# Machine-learning estimates for possibly hypothetical materials

Calculations on the aluminum nitride/Mg0.375Cd0.0625Zn0.5625O heterojunction, (0001) orientation, at the in-plane lattice constant of ZnO with ML-HSE06+SOC (remark: this method failed a lab check) yield a ΔE_c (Mg0.375Cd0.0625Zn0.5625O relative to AlN) of -1.3 eV.
Calculations on the Al0.1875Ga0.8125As0.75P0.25/indium arsenide heterojunction, (001) orientation, at the in-plane lattice constant of InAs with ML-HSE06+SOC (remark: this method failed a lab check) yield a ΔE_c (InAs relative to Al0.1875Ga0.8125As0.75P0.25) of -0.4 eV.
With ML-HSE06+SOC, we obtain for the Al0.375Ga0.625P0.5Sb0.5/aluminum phosphide heterojunction, (001) orientation, at the in-plane lattice constant of GaAs (remark: this method failed a lab check) a ΔE_c (AlP relative to Al0.375Ga0.625P0.5Sb0.5) of -0.6 eV.
Calculations on the InxAl1−xN (x = 0.375)/MgxZn1−xO (x = 0.125) heterojunction, (10−10) orientation, at the in-plane lattice constant of GaN with ML-HSE06+SOC (remark: this method failed a lab check) yield a ΔE_c (Mg0.125Zn0.875O relative to In0.375Al0.625N) of 0.2 eV.
With ML-HSE06+SOC, we obtain for the cadmium telluride/HgxCd1−xTe (x = 0.3125) heterojunction, (001) orientation, at the in-plane lattice constant of Cd0.8125Mg0.1875Te (remark: this method failed a lab check) a ΔE_c (Hg0.3125Cd0.6875Te relative to CdTe) of -0.4 eV.
With ML-HSE06+SOC, we obtain for the GaAs1−xSbx (x = 0.5)/InxGa1−xP (x = 0.9375) heterojunction, (001) orientation, at the in-plane lattice constant of In0.375Ga0.625As (remark: this method failed a lab check) a ΔE_c (In0.9375Ga0.0625P relative to GaAs0.5Sb0.5) of -0.2 eV.
With ML-HSE06+SOC, we obtain for Si0.75Ge0.25/Si0.625Ge0.375 on Si(001) (remark: this method failed a lab check) a ΔE_c (Si0.625Ge0.375 relative to Si0.75Ge0.25) of 0.0 eV.
Calculations on Hg0.5Zn0.5S/Si on GaAs(110) with ML-HSE06+SOC (remark: this method failed a lab check) yield a ΔE_c (Si relative to Hg0.5Zn0.5S) of 0.4 eV.